Surrogate-model predictions

monoclinic zirconium(IV) oxide in P2_1/c, defect pair of a substitutional aluminum impurity at the zirconium site and a substitutional barium impurity at the zirconium site by ML-predicted HSE06 => association energy for neutral pair from neutral constituents (> 0 is attractive) 1.89 eV